Estimates, from a fitted model

Table. ML-estimated band gap [electron volts].
BaHgGeS4: 3.1
In₂FeS₃.₆₁Se₀.₃₉: 1.3
Pr₀.₀₃Ca₀.₉₇MnO₃: 1.5
LiO₁₂Ta₃Te₂: 4.1
LaTlSiSe4 (space group Pbca): 2.2
Sn₀.₁₉Ca₀.₈₁Se: 2.1
CaO₆SSr₂: 5.5
Ba₂MgP₂: 1.4
FeLi₂Sn₃Te₈ (space group P2₁, #4): 0.40
Rb4BiAs3Se7: 1.1
Li0.5Ge0.5Si0.5Zn1.75S4: 3.4
DyF6Ga: 8.7
Cu₂O₇Si₂Zn: 3.2
AsRb₃Ta₂Te₁₁: 0.8
NdMn7N0.02O11.98: 1.2
KAu0.4Ta0.6Se5: 1.3
HfS₁.₉₃Te₀.₀₇: 1.6
GeLi₂Mg: 0.9
Rb₂Dy₄Cu₄S₈.₉₄Te₀.₀₆: 1.9
VCuO: 1.3
Cu₂GeNa₂S₄: 2.4
Fe₆Mn₂O₁₂Zn: 1.6
CaMnGe₁.₈₈Si₀.₁₂O₆: 3.5
NaSc₀.₆B₀.₄Se₂ (space group R3̄m, #166): 2.0